Estimates for ideal, clean interfaces

formula & functional & remark & interface separation energy [J m-2] \\
\hline
La(001) on ZrO2(001) (tetragonal zirconia structure) & estimated r²SCAN+rVV10 & this method failed a lab check: a work of adhesion's change between two substrates & 1.6 \\
Cr (110) on a scheelite-structured BaWO$_4$ (001) substrate & estimated r²SCAN+rVV10 & this method failed a lab check: a work of adhesion's change between two substrates & 1.4 \\